Compound  Space group  Functional  Result
monoclinic Hf₃Ni₄Sn₂Sb₂  C2/m  ML-r2SCAN  E-modulus 177 GPa
monoclinic Y₆PbTe₅  C2/m  ML-r2SCAN+rVV10  daylight transmittance of a 10 nm film 55 %
tetragonal V₃FeSb₄  P4₂/mnm  ML-r2SCAN  ρλ figure of merit along the worst transport axis 66 ×10⁻¹⁶ Ω m²
monoclinic Sc₆Bi₂As₃Te  C2/m  ML-r2SCAN+rVV10  solar-weighted absorptance of an optically thick sample 58 %
orthorhombic La₂CuAlS₅  Cmc2₁  ML-r2SCAN+rVV10 and r2SCAN  maximum IR mode intensity 823 km/mol
rhombohedral Ru₃As  R-3m  ML-r2SCAN+rVV10  Re ε_r at 633 nm wavelength -6
orthorhombic SbSe  Pmmn  ML-r2SCAN+rVV10  Re ε_r at 633 nm wavelength 11
rhombohedral Sc₃Ba₅As₈  R-3m  ML-r2SCAN  volume-normalized absorption cross section of a small nanosphere in water (400–700 nm) 13 μm²/μm³
triclinic C₁₃H₁₆N₄O₇  P-1  ML-r2SCAN+rVV10 shifted to the HSE06 gap  theoretical maximum power conversion efficiency of a 0.5 μm thick solar cell from direct absorption 3 %
Y4Te2SeS4  C2/m  ML-r2SCAN+rVV10 shifted to the HSE06 gap  direct-transition absorption onset at α = 1 × 10⁴ cm⁻¹ 2.5 eV
orthorhombic O₂Nb₂Pd  Fmmm  ML-r2SCAN  average elastic wave velocity v_m 3.3 km s⁻¹
P4/nmm LaOF(101) on P63mc ZnO(10-10)  -  ML-r2SCAN+rVV10 with HSE06 band edges  ΔE_c (film relative to the substrate) 3.4 eV
tetragonal Ba₂Hf₁₂Cu₂Ni₉Ir₆  P4/mmm  ML-r2SCAN  E_coh (SOC) 5.9 eV/atom
triclinic Li₂NiW₂O₈  P-1  ML-r2SCAN+U  energy offset ΔE to the next same-spin valence band 0.11 eV
tetragonal Ca₂Ni₄Au₃Al  P-4m2  ML-r2SCAN  ε_2^inter(5 eV) 4.7
tetragonal YMn₇Sn₅Pd₆O₂  P4/mmm  ML-r2SCAN  heat of formation with spin-orbit effects included -0.7 eV/atom